Estimates, from a fitted model

Columns: ML-estimated band gap [eV]; ML-estimated thermal conductivity k [W/m·K]
Zn0.66Ni0.34WO4 = 3.3 2.69
Se0.3O0.7 = 4.3 2.05
Sr0.2Ba1.8PdO3 = 1.3 1.84
Ga2Sb2Pb4S12Ru = 1.4 0.58
Rb2Zn6O7 (rubidium zinc oxide) = 3.2 3.78
Ga3NdAs4O12 = 4.0 1.90
CaFe3O4 (calcium iron oxide) = 1.3 4.59
PbSe0.02O0.98 = 2.2 2.33